Within ML-r²SCAN+rVV10, vanadium(110) bonded to orthorhombic perovskite-structured lanthanum indate (010) (remark: this method failed a lab check) is found to have a work of separation of 3.89 J m-2.
SrRhO$_2$(O$_2$) (No. 2) was studied in ML-HSE06 hybrid DFT, where its high-frequency dielectric constant equals 5.54.
Within ML-r2SCAN meta-GGA, the (10$\bar{1}$0) facet of TbPtNi intermetallic (No. 189) is found to have a vacuum work function of 3.22 eV.
silver(111) bonded to zircon-structured yttrium phosphate (100) was studied in ML-r²SCAN+rVV10 with HSE06 band edges, where its n-type Schottky barrier equals 3.57 eV.
N$_8$H$_8$Br$_2$O$_4$Te (No. 2) was studied in ML-r²SCAN+rVV10, where its effective hole mass equals 5.2 m0.
Within ML-r2SCAN meta-GGA, a-Al$_2$O$_3$ with a largely disordered HfPb metal gate, with 2 O/nm² at the interface (remark: a learned potential made the glass; this method failed a lab check) is found to have an effective gate work function φ$_m$,eff of 3.76 eV.
crystalline TaC on amorphous Al2O3 with 2 O/nm² between them was studied in ML-r2SCAN meta-GGA (remark: a learned potential made the glass; this method failed a lab check), where its effective gate work function φ$_m$,eff equals 4.93 eV.
a (11$\bar{2}$0)-oriented Ti$_9$Ga$_{11}$Co$_4$Rh$_9$W surface (No. 156) was studied in ML-r2SCAN meta-GGA, where its vacuum work function equals 4.44 eV.
Within ML-r2SCAN meta-GGA, a-(La$_2$O$_3$)$_{0.681}$(HfO$_2$)$_{0.235}$(ZrO$_2$)$_{0.084}$ (remark: a learned potential made the glass) is found to have a low-frequency dielectric constant of 25.9.
a Hf$_2$Pd/silicon(110) stack, with interfacial Er was studied in ML-r²SCAN with HSE06 band edges (remark: this method failed a lab check; 4f levels left out), where its n-type Schottky barrier equals 0.30 eV.
Within ML-r2SCAN meta-GGA, the cobalt osmium germanide Co$_2$OsGe$_4$ (No. 65) is found to have a bulk modulus B of 154 GPa.
Mg4Te3Se (R3m) was studied in ML-r²SCAN+rVV10, where its bulk modulus B equals 40.8 GPa.
a cobalt disilicide (111) contact to monolayer palladium diselenide was studied in ML-r²SCAN+rVV10, where its unrelaxed work of adhesion equals 2.07 J m-2.
The (100) facet of gallium ruthenium oxide GaRuO$_3$ (No. 4) was studied in ML-r2SCAN meta-GGA, where its surface energy per unit area equals 1.29 J m-2.
Within ML-r²SCAN with HSE06 band edges, the point defect $\mathrm{Ag_{Zn}}$ in ZnGeO$_2$ (No. 7) (remark: further charges may be stable) is found to have an acceptor ionization energy (0/-1) of 1.06 eV.
Within ML-r2SCAN meta-GGA, TiMn$_2$Pt$_8$ intermetallic (No. 12) is found to have a bulk modulus B of 220 GPa.